The numbers that follow are not calculations or measurements: all are machine-learned estimates of what the specified method would give. Some random noise has been added.

Within estimated HSE06, the total binding energy (fully separated minus clustered, neutral charge states throughout) for a cluster of one In and two Se substituted next to a vacancy in germanium comes to about 5.2 eV.
The estimated HSE06 functional places the interstitial trapping energy (energy before capture minus energy after, neutral charge states throughout) for a single Ta interstitial bound to a cluster of one As substituted next to a vacancy in germanium at 2.9 eV.
Turning to a complex of Na on a host lattice site and a single Pt interstitial at nearest-neighbour separation in silicon, the estimated HSE06 defect-pair binding energy (all species neutral, positive for attraction) amounts to 3.4 eV.
Density functional theory with estimated HSE06 puts the defect-pair binding energy for silicon containing Na on the Si sublattice and H at an interstitial site as nearest neighbours (remark: all defects neutral) at 2.7 eV.
When the complex formed when the Ta interstitial joins the dopant-decorated vacancy In4V in silicon is treated with estimated HSE06, the attachment energy (one extra neutral interstitial joining a neutral cluster, positive if bound) is about 1.05 eV.
